# Estimates from a network trained on simulations for materials that may not exist

compound; space group; method; G-modulus [GPa]
Sc6Si7Tm16; Fm-3m, cubic; ML-r²SCAN; 43
In2Mo4O9; C2/m, monoclinic; ML-r²SCAN+U; 47
Y3Co5Ni8Sn3Mo2; C2/m; ML-r²SCAN; 60
B6Co21Cr2; Fm-3m, cubic; ML-r²SCAN; 102
AlLiMg3Se4Te; R-3m, rhombohedral; ML-r²SCAN+rVV10; 24
Al3As3CdTe; P63mc, hexagonal; ML-r²SCAN; 33
F4SY2; Pmmm, orthorhombic; ML-r²SCAN; 51
CsRb3Te8Zn6; P4/mmm, tetragonal; ML-r²SCAN+rVV10; 15
Bi2Pd9Ti; Pmc21, orthorhombic; ML-r²SCAN; 39
Ca2Ta12InGaC11; R3m; ML-r²SCAN; 131
Sn5Te6; C2/m, monoclinic; ML-r²SCAN+rVV10; 17
MgMnNiO4; C2/c, monoclinic; ML-r²SCAN+U; 79